Estimated by a model fitted to DFT

Within estimated r2SCAN+rVV10, the Fm-3m Pt(110)/C2/m TiO(001) interface is found to have a work of separation of 4.4 J/m².

Within estimated r2SCAN+rVV10, the Fm-3m Al(111)/Pnma Ni2Ge(001) interface is found to have a work of separation of 3.8 J/m².

Within estimated r2SCAN+rVV10, the F-43m InP(100)/Fm-3m Rb2Se(110) interface is found to have a work of separation of 0.7 J/m².

Within estimated r2SCAN+rVV10, the Im-3m Mo(111)/F-43m SiGe(110) interface (remark: this method failed a lab check: work of separation) is found to have a work of separation of 3.9 J/m².

a film of Tl(0001) on polar orthorhombic hafnia-type ZrO2(100) was studied in estimated r2SCAN+rVV10 (remark: this method failed a lab check: a work of adhesion's change between two substrates), where its work of separation equals 0.5 J/m².

the R-3m NaInSe2(10-14)/I-42d CuGaTe2(110) interface was studied in estimated r2SCAN+rVV10, where its work of separation equals 0.4 J/m².

Fm-3m BaF2(111) on P63/m Si3N4(0001) was studied in estimated r2SCAN+rVV10, where its work of separation equals 2.4 J/m².

the Pm-3m Ni3Si(110)/P213 RhSi(110) interface was studied in estimated r2SCAN+rVV10, where its work of separation equals 4.6 J/m².

the P42/mnm CoGa3(100)/F-43m AlSb(110) interface was studied in estimated r2SCAN+rVV10 (remark: this method failed a lab check: work of separation), where its work of separation equals 1.4 J/m².

Within estimated r2SCAN+rVV10, a film of Ba(110) on VSi-terminated V3Si(001) (remark: this method has passed no lab check, and failed one on pairs that react) is found to have a work of separation of 2 J/m².

Within estimated r2SCAN+rVV10, the I4/mmm In(110)/P6222 NbGe2(10-10) interface is found to have a work of separation of 1.9 J/m².

the Pm-3m LaMg(100)/C2/m As2Te3(100) interface was studied in estimated r2SCAN+rVV10 (remark: this method failed a lab check: work of separation), where its work of separation equals 2.4 J/m².

Within estimated r2SCAN+rVV10, the Im-3m Cr(100)/P63mc InN(10-10) interface (remark: this method failed a lab check: work of separation) is found to have a work of separation of 2.4 J/m².

the I4/mmm NbGa3(101)/P63/mmc V2AlC(0001) interface was studied in estimated r2SCAN+rVV10, where its work of separation equals 4.3 J/m².

Within estimated r2SCAN+rVV10, the I4/mcm Hf2Si(001)/Pm-3m LaMg(100) interface is found to have a work of separation of 2.5 J/m².

Within estimated r2SCAN+rVV10, the Fd-3m ZrMo2(100)/Fm-3m ScB12(100) interface is found to have a work of separation of 5.9 J/m².

Within estimated r2SCAN+rVV10, the P3121 Se(10-10)/R-3m RbTmS2(10-11) interface is found to have a work of separation of 0.4 J/m².

C2/m Ni3Sn4(001) on P63/mmc Mg(10-11) was studied in estimated r2SCAN+rVV10, where its work of separation equals 1.8 J/m².

Within estimated r2SCAN+rVV10, the Fm-3m Ca(111)/C2/c LaNbO4(22-1) interface (remark: this method failed a lab check: work of separation) is found to have a work of separation of 1.4 J/m².

the P63/mmc Cr2AlC(0001)/I4/m Nb5Te4(110) interface was studied in estimated r2SCAN+rVV10, where its work of separation equals 2.6 J/m².

the R-3m PtTe(0001)/Pnnm Pd2B(101) interface was studied in estimated r2SCAN+rVV10, where its work of separation equals 1.3 J/m².

Fm-3m PtIn2(111) on I4/m Ga2Te5(100) was studied in estimated r2SCAN+rVV10 (remark: this method failed a lab check: work of separation), where its work of separation equals 0.6 J/m².

Within estimated r2SCAN+rVV10, Pnma YScO3(001) on Pbam Bi2Al4O9(100) is found to have a work of separation of 0.6 J/m².

the Pbcn AlTaO4(010)/I-42d SiO2(101) interface was studied in estimated r2SCAN+rVV10, where its work of separation equals 2.6 J/m².